Estimated by a model fitted to DFT

## zircon-type ZrSiO₄, Fe replacing Si next to Na replacing Zr (Fe(Si)–Na(Zr))
ML-estimated HSE06 hybrid DFT results
complex binding energy (energy cost of separating the pair) for neutral defects: 1.39 eV

## HfO2 [Pca21], Ba on Hf's site next to Ba on Hf's site
ML-estimated HSE06 hybrid DFT results
complex binding energy (energy cost of separating the pair) for neutral defects: 1.39 eV

## alpha-quartz GeO2 [P3121], vacancy of Ge next to interstitial Fe
ML-estimated HSE06 hybrid DFT results
complex binding energy (energy cost of separating the pair) for V(Ge)²⁻ + Feᵢ⁺ -> (V(Ge)–Feᵢ)⁻: 4.31 eV

## anatase TiO₂ [#141], Ag replacing Ti next to Nb replacing Ti (Ag(Ti)–Nb(Ti))
ML-predicted HSE06 hybrid DFT results
complex binding energy (energy cost of separating the pair) for Ag(Ti)⁺ + Nb(Ti)⁺ -> (Ag(Ti)–Nb(Ti))²⁺: 0.03 eV

## β-Si₃N₄ [#176], S replacing N next to Se replacing N (S(N)–Se(N))
estimated HSE06 hybrid DFT results
complex binding energy (energy cost of separating the pair) for S(N)⁺ + Se(N)⁺ -> (S(N)–Se(N))²⁺: -0.52 eV

## ZnTe [F-43m], Al on Zn's site next to S on Te's site
ML-predicted HSE06 hybrid DFT results
complex binding energy (energy cost of separating the pair) for Al(Zn)⁺ + S(Te)⁰ -> (Al(Zn)–S(Te))⁺: 0.17 eV

## 3C-SiC [F-43m], Be on Si's site next to P on Si's site
surrogate HSE06 hybrid DFT results
complex binding energy (energy cost of separating the pair) for Be(Si)⁻ + P(Si)⁺ -> (Be(Si)–P(Si))⁰: 0.57 eV

## wurtzite AlN [#186], Sb replacing Al next to Cr in an interstitial position (Sb(Al)–Crᵢ)
estimated HSE06 hybrid DFT results
complex binding energy (energy cost of separating the pair) for Sb(Al)⁰ + Crᵢ⁺ -> (Sb(Al)–Crᵢ)⁺: 0.91 eV

## zinc-blende SiGe [#216], Ga replacing Ge next to N in an interstitial position (Ga(Ge)–Nᵢ), modeled as an ordered alloy
ML-HSE06 hybrid DFT results
complex binding energy (energy cost of separating the pair) for Ga(Ge)⁻ + Nᵢ⁰ -> (Ga(Ge)–Nᵢ)⁻: 0.2 eV

## wurtzite GaN, Na replacing Ga next to vanadium in an interstitial position
estimated HSE06 hybrid DFT results
complex binding energy (energy cost of separating the pair) for Na(Ga)⁻ + vanadiumᵢ³⁺ -> (Na(Ga)–vanadiumᵢ)²⁺: 2.84 eV

## zinc-blende GaAs [#216], C replacing As next to Ta replacing Ga (C(As)–Ta(Ga))
surrogate HSE06 hybrid DFT results
complex binding energy (energy cost of separating the pair) for Fermi energy at the valence band edge: 0.65 eV

## CuAu-I ordered InGaAs₂, Ag replacing Ga next to C replacing As (Ag(Ga)–C(As)), modeled as an ordered alloy
ML-HSE06 hybrid DFT results
complex binding energy (energy cost of separating the pair) for neutral defects: 0.11 eV

## monoclinic InGaZnO₄ [#10], Nb replacing Zn next to an O self-interstitial (Nb(Zn)–Oᵢ), modeled as an ordered alloy
estimated HSE06 hybrid DFT results
complex binding energy (energy cost of separating the pair) for Nb(Zn)²⁺ + Oᵢ²⁻ -> (Nb(Zn)–Oᵢ)⁰: 2.37 eV

## zinc-blende InP [F-43m], Fe on In's site next to Fe on In's site
surrogate HSE06 hybrid DFT results
complex binding energy (energy cost of separating the pair) for neutral defects: 0.15 eV

## Ge-I, Ga substitutional next to a Zn substitutional (Ga(Ge)–Zn(Ge))
estimated HSE06 hybrid DFT results
complex binding energy (energy cost of separating the pair) for Ga(Ge)⁻ + Zn(Ge)²⁻ + 2 h⁺ -> (Ga(Ge)–Zn(Ge))⁻: -0.11 eV

## diamond cubic Si, Cr substitutional next to vanadium in an interstitial position
ML-estimated HSE06 hybrid DFT results
complex binding energy (energy cost of separating the pair) for Cr(Si)⁰ + vanadiumᵢ⁺ -> (Cr(Si)–vanadiumᵢ)⁺: 0.81 eV